ML-r2SCAN+rVV10 with HSE06 band edges gives rock-salt KF (100)/rhombohedral LiRhO2 (10-14) a valence offset (film less substrate) of -4.26 eV.
ML-DFT (r2SCAN) gives Ti6Ga2CN in Fm-3m a predicted band gap of 0.00 eV.
ML-DFT (r2SCAN) predicts that a (012)-oriented surface of Y4Pt9Al24 in Amm2 has a work function of 4.15 eV.
ML-DFT (r2SCAN) gives the (100) surface of Sn in Fm-3m a surface energy of 0.42 J/m2.
ML-hybrid DFT (HSE06) predicts that Mg0.61Al0.26Si0.13O1.26 glass (remark: a learned potential made the glass) has a predicted gap with tail states of 4.80 eV.
ML-DFT (r2SCAN) predicts that neutral V(Zn) in NiMgZn in P-62m (Zn-rich) has a formation energy of 1.17 eV.
ML-DFT (r2SCAN) predicts that RbK2Au3P2 in Cmm2 has a shear modulus of 12.8 GPa.
ML-DFT (r2SCAN) gives I3W2 in R-3c a predicted band gap of 0.77 eV.